compound	symmetry	functional	formation energy per atom [eV atom⁻¹]
KTh2I5	P-1	ML-r²SCANh	-1.36
Mg₃Sn(CO₃)₄	R32	ML-r²SCAN+D4	-2.01